Estimated by a model fitted to DFT

We ran ML-predicted r²SCAN+rVV10 on P4/mmm TaRu(111) on F-43m GaP(100) (remark: this method failed a lab check: work of separation) and found that its W_sep is 3.6 J m⁻². When ScAs(100) on ZnAl2Se4(100) is calculated with ML-predicted r²SCAN+rVV10 (remark: this method failed a lab check: work of separation), the W_sep is 0.3 J m⁻².